Machine-learning estimates, not calculations

Calculations on Fe(110) on a NiSi(210) substrate with ML-estimated r2SCAN+rVV10 (remark: this method has passed no lab check, and failed one on pairs that react) yield a work of separation of 3.6 J/m². Calculations on Pt3Sn(111) on a TiSi(110) substrate with ML-estimated r2SCAN+rVV10 (remark: this method has passed no lab check, and failed one on pairs that react) yield a work of separation of 3.3 J/m². With ML-estimated r2SCAN+rVV10, we obtain for BaSnO3(100) on a NdS2(010) substrate a work of separation of 1.2 J/m². Calculations on Pm-3m LiTl(110) on F-43m NiMnSb(110) with ML-estimated r2SCAN+rVV10 yield a work of separation of 1.6 J/m².